{"formula": "amorphous Si22In51Se27", "xc": "ML-r2SCAN+rVV10", "remark": "a learned potential made the glass", "energy of formation [eV per atom]": -0.22}
{"formula": "amorphous B0.54Hf0.46O1.53N0.133", "xc": "ML-r2SCAN+rVV10", "remark": "a learned potential made the glass", "energy of formation [eV per atom]": -2.96}
{"formula": "amorphous (Bi2O3)0.605(Ta2O5)0.149(ZrO2)0.246", "xc": "ML-r2SCAN+rVV10", "remark": "a learned potential made the glass", "energy of formation [eV per atom]": -2.06}
{"formula": "amorphous Ge15Sb20Se65 (at.%)", "xc": "ML-r2SCAN+rVV10", "remark": "a learned potential made the glass", "energy of formation [eV per atom]": -0.18}
{"formula": "amorphous Si0.78Lu0.22O0.756N0.756", "xc": "ML-r2SCAN+rVV10", "remark": "a learned potential made the glass", "energy of formation [eV per atom]": -2.11}
{"formula": "amorphous Ta36Pb21Te16Se27 (at.%)", "xc": "ML-r2SCAN+rVV10", "remark": "a learned potential made the glass", "energy of formation [eV per atom]": -0.32}
{"formula": "amorphous (TiO2)0.79(BaO)0.21", "xc": "ML-r2SCAN+rVV10", "remark": "a learned potential made the glass", "energy of formation [eV per atom]": -3.38}
{"formula": "amorphous (PbO)0.61(GeO2)0.27(MgO)0.12", "xc": "ML-r2SCAN+rVV10", "remark": "a learned potential made the glass", "energy of formation [eV per atom]": -1.63}